Surrogate-model predictions for possibly hypothetical materials (not first-principles results).

ML-HSE06 run on (1 1 1) La3 Sb1 Te3 surface (Pm), from the bulk band edges finished: E_vac − E_VBM = 4.5 eV